Estimated by a model fitted to DFT

rhombohedral Zr₃O(0001)/L21 Co₂MnAl(100) stack by ML-r²SCAN+rVV10 -> work per unit area to separate the interface into two free surfaces 4.39 J/m2
tetragonal K₂PdCl₄(111)/tetragonal Rb₂HgO₂(001) stack by ML-r²SCAN+rVV10 -> work per unit area to separate the interface into two free surfaces 0.16 J/m2
tetragonal V₃B₂(201)/hexagonal Hf₅Ge₃(101̄0) stack by ML-r²SCAN+rVV10 -> work per unit area to separate the interface into two free surfaces 4.71 J/m2
tetragonal NbTe₄(100)/TiO₂(110) [P4₂/mnm] stack by ML-r²SCAN+rVV10 (remark: this method failed a lab check: work of separation) -> work per unit area to separate the interface into two free surfaces 0.38 J/m2
Im-3m W(111) on Fd-3m YNi2(111) by ML-r²SCAN+rVV10 -> work per unit area to separate the interface into two free surfaces 4.07 J/m2
hexagonal AuSn(101̄1)/cubic Mg₂Sn(111) stack by ML-r²SCAN+rVV10 (remark: this method failed a lab check: work of separation) -> work per unit area to separate the interface into two free surfaces 1.37 J/m2
tetragonal SrNb₄O₆(001)/cubic Rb₂Se(111) stack by ML-r²SCAN+rVV10 (remark: this method failed a lab check: work of separation) -> work per unit area to separate the interface into two free surfaces 0.39 J/m2
Pb(001)–MoB(112) interface by ML-r²SCAN+rVV10 (remark: this method has passed no lab check, and failed one on pairs that react) -> reversible work per unit area to separate the interface into two free surfaces 1.71 J/m2